Rough figures, taken from calculations and perturbed at random

At the approximate HSE06 level, the (Zr_Hf–O_i) defect complex in monoclinic HfO2 in P21/c shows an E(0/2-) - E_VBM of 2.63 eV.
According to approximate HSE06, the (O_N–Si_N) defect complex in beta-Si3N4 (remark: some electrons of O_N–Si_N(-4) may be the host's own; O_N–Si_N(-4) may not be converged) has an E(2-/4-) - E_VBM of 4.96 eV.
According to approximate HSE06, C on B's site next to a vacancy of N in BN in F-43m (remark: C_B–v_N can rearrange into a lower defect; at or just beyond a band edge in HSE06) has an E(3+/2+) - E_VBM of -0.56 eV.
At the approximate HSE06 level, the (N_O–Va_O) defect complex in MgO in Fm-3m shows an E(0/-) - E_VBM of 4.64 eV.